# Values estimated by a neural network for materials that may not exist

ML-r2SCAN+rVV10 predicts that In7BAs8 in F-43m has a mean linear CTE at room temperature of 5.3 10⁻⁶/K.
ML-r2SCAN meta-GGA gives Y$_{3}$Co$_{11}$B$_{4}$ in P6/mmm, No. 191 a mean linear CTE at room temperature of 10.5 10⁻⁶/K.
ML-r2SCAN meta-GGA predicts that VMnGa$_{2}$ in P4/mmm, No. 123 has a mean linear CTE at room temperature of 14.3 10⁻⁶/K.
ML-r2SCAN, quasi-harmonic to first order predicts that VAu$_{2}$ in Immm, No. 71 has a mean linear thermal expansion coefficient at room temperature from r2SCAN of 13.1 10⁻⁶/K.
ML-r2SCAN, quasi-harmonic to first order gives LaPd$_{2}$In$_{2}$ in I4/mmm, No. 139 a mean linear thermal expansion coefficient at room temperature from r2SCAN of 13.7 10⁻⁶/K.
ML-r2SCAN, quasi-harmonic to first order predicts that Fr2PuO4 in I4/mmm has a mean linear thermal expansion coefficient at room temperature from r2SCAN of 16.4 10⁻⁶/K.
ML-r2SCAN, quasi-harmonic to first order gives YHf$_{6}$Al in Pm-3m, No. 221 a mean linear thermal expansion coefficient at room temperature from r2SCAN of 7.7 10⁻⁶/K.
ML-r2SCAN meta-GGA gives NpNb$_{21}$Si$_{7}$B$_{2}$ in Fm-3m, No. 225 a mean linear CTE at room temperature of 6.4 10⁻⁶/K.
ML-r2SCAN meta-GGA predicts that CaB2C16 in Aem2 has a mean linear CTE at room temperature of 2.4 10⁻⁶/K.
ML-r2SCAN, quasi-harmonic to first order gives Ti8Re2SnC7 in I4/mmm a mean linear thermal expansion coefficient at room temperature from r2SCAN of 6.2 10⁻⁶/K.
ML-r2SCAN, quasi-harmonic to first order predicts that Tb4As3 in I-43d has a mean linear thermal expansion coefficient at room temperature from r2SCAN of 12.6 10⁻⁶/K.
ML-r2SCAN, quasi-harmonic to first order predicts that Pd$_{3}$Pb in I4/mmm, No. 139 has a mean linear thermal expansion coefficient at room temperature from r2SCAN of 15.1 10⁻⁶/K.